YLaMg2Ag4 (space group R-3m) by ML-r²SCAN -> imaginary part of the interband dielectric function at 1.5 eV 12
Ag2Al2Te3S (space group C2) by ML-r²SCAN+rVV10 and r²SCAN -> largest squared electromechanical coupling factor for thickness-shear vibration 2 %